Surrogate-model predictions

compound	symmetry	case	theory	result
3C-SiC	-	complex of the Au_Si substitutional defect and Ga on the Si sublattice at nearest-neighbour separation	surrogate HSE06	binding energy with the Fermi level at mid-gap -0.23 eV
wurtzite AlN	-	complex of Mo at a site normally held by Al and a single Be interstitial at nearest-neighbour separation	surrogate HSE06	defect-pair binding energy for Mo_Al(-2) + Be_i(0) → Mo_Al–Be_i(-2) 1.46 eV
monoclinic ZrO2	-	Be on Zr's site next to interstitial O	ML-estimated HSE06	binding energy of the complex formed via Be_Zr(-2) + O_i(-2) → Be_Zr–O_i(-4) -0.22 eV
bixbyite In2O3	Ia-3	single In atom replacing O and an empty O lattice site side by side	ML-HSE06	binding energy when E_F lies at mid-gap -0.9 eV
bulk hexagonal BN	-	S on the N site paired with a F_i interstitial	ML-estimated HSE06	fixed-charge binding energy (q = 0) 1.91 eV
wurtzite ZnO	P63mc	1NN complex of Nb occupying one Zn site with Sr occupying one Zn site	ML-estimated HSE06	fixed-charge binding energy for Nb_Zn(+2) + Sr_Zn(0) → Nb_Zn–Sr_Zn(+2) 0.1 eV
cubic Y2O3	Ia-3	C on O's site next to Ga on Y's site	ML-estimated HSE06	energy lowering upon pairing, C_O(+2) + Ga_Y(0) → C_O–Ga_Y(+2) 2.44 eV
bulk 2H-MoS2	-	complex of Li at an interstitial site and F substituting for S at nearest-neighbour separation	ML-estimated HSE06	complex binding energy for total charge 0 0.72 eV
c-Si	-	Fe interstitial in the first coordination shell of a single Si vacancy	ML-predicted HSE06	energy gain upon v_Si(0) + Fe_i(+1) → v_Si–Fe_i(+1) 1.51 eV
β-Si3N4	-	nearest-neighbor pair of Nb on the Si site and Ag in place of one Si atom	ML-predicted HSE06	binding energy of the complex formed via Ag_Si(0) + Nb_Si(+1) → Ag_Si–Nb_Si(+1) 0.55 eV
diamond (C)	-	nearest-neighbour configuration of interstitial H and Bi at a site normally held by C	surrogate HSE06	fixed-charge binding energy for Bi_C(+1) + H_i(+1) → Bi_C–H_i(+2) -0.24 eV
zircon-type HfSiO4	-	nearest-neighbor pair of a Zr atom occupying a Si site and Zr in place of one Hf atom	ML-predicted HSE06	charge-conserving binding energy for Zr_Hf(0) + Zr_Si(+1) → Zr_Hf–Zr_Si(+1) 0.16 eV
α-quartz GeO2	P3121	Y substituting for Ge next to In substituting for Ge	ML-predicted HSE06	pair binding energy at total charge -1 0.49 eV
alpha-Al2O3	-	substitutional titanium on the aluminum sublattice beside beryllium substituting for aluminum	estimated HSE06	binding energy (positive if they attract) (between neutral defects) 3.66 eV
zinc-blende GaP	-	La_Ga-Mg_Ga complex	ML-predicted HSE06	fixed-charge binding energy for La_Ga(0) + Mg_Ga(-1) → La_Ga–Mg_Ga(-1) 0.02 eV
MgO	Fm-3m	Al_Mg-Hf_Mg pair	estimated HSE06	defect-pair binding energy for Al_Mg(+1) + Hf_Mg(0) + e⁻ → Al_Mg–Hf_Mg(0) 0.39 eV
zinc-blende GaAs	-	nearest-neighbor pair of Nb on the Ga site and a C atom occupying an As site	estimated HSE06	charge-conserving binding energy for C_As(-1) + Nb_Ga(+2) → C_As–Nb_Ga(+1) 0.63 eV
monoclinic HfO2	-	one Sn atom in place of a host Hf atom and Lu on the Hf sublattice on neighbouring sites	ML-HSE06	Fermi-level-dependent binding energy at mid-gap 0.06 eV
β-Ga2O3	C2/m	interstitial Cl next to interstitial Li	ML-HSE06	binding energy of the 0 complex 0.9 eV
InGaZnO4	P2/m	Si occupying one Ga site with one Ti atom in place of a host Ga atom as its nearest neighbour, an ordered alloy	ML-predicted HSE06	association energy for Si_Ga(+1) + Ti_Ga(+1) → Si_Ga–Ti_Ga(+2) -0.19 eV
CaF2	Fm-3m	I substituting for F and O substituting for F side by side	ML-estimated HSE06	binding energy (positive if they attract) (I_F(+1) + O_F(0) → I_F–O_F(+1)) 1.88 eV
alpha-quartz SiO2	P3221	substitutional As on the Si sublattice paired with a Li atom at an interstitial site	ML-predicted HSE06	fixed-charge binding energy (q = +1) 0.31 eV
In0.5Ga0.5As, with In and Ga in alternate (001) planes (the real alloy is mostly random)	-	substitutional S on the As site as a nearest neighbour of an extra Na atom between lattice sites	ML-predicted HSE06	binding energy (Fermi level at the valence band's top) -0.41 eV
cubic Sc2O3	Ia-3	interstitial K in the first coordination shell of the Sc monovacancy	ML-estimated HSE06	binding energy of the +1 complex 1.52 eV
zinc-blende InP	-	Be on In's site next to interstitial Fe	ML-predicted HSE06	pair binding energy (Be_In(-1) + Fe_i(+1) → Be_In–Fe_i(0)) 0.67 eV
rutile SnO2	-	rhenium at a tin site beside substitutional calcium on the tin sublattice	ML-HSE06	binding energy of the complex formed via Ca_Sn(-1) + Re_Sn(+3) → Ca_Sn–Re_Sn(+2) 1.94 eV
hexagonal La2O3	-	Se in place of one O atom paired with an extra, interstitial Cu atom	ML-HSE06	complex binding energy for total charge +1 0.55 eV
wurtzite GaN	-	B_Ga substitutional defect paired with a single Cu atom replacing Ga at nearest-neighbour distance	ML-estimated HSE06	reaction energy gain for B_Ga(0) + Cu_Ga(-2) → B_Ga–Cu_Ga(-2) 0.16 eV
cubic ZnSe	-	1NN complex of an empty Zn lattice site with In at a site normally held by Zn	estimated HSE06	charge-conserving binding energy for In_Zn(+1) + v_Zn(-1) → In_Zn–v_Zn(0) 0.57 eV
HfZrO4	Pc	Te_O substitutional defect adjacent to the Ti_Zr substitutional defect, an ordered alloy	surrogate HSE06	binding energy (positive if they attract) (between neutral defects) 0.9 eV
rhombohedral LaAlO3	-	F_O-Na_i complex	ML-HSE06	association energy for F_O(+1) + Na_i(+1) → F_O–Na_i(+2) -0.07 eV
cubic CdTe	-	complex of a Li atom occupying a Cd site and a missing Cd atom	ML-estimated HSE06	binding energy (positive if they attract) (Fermi level at mid-gap) -0.22 eV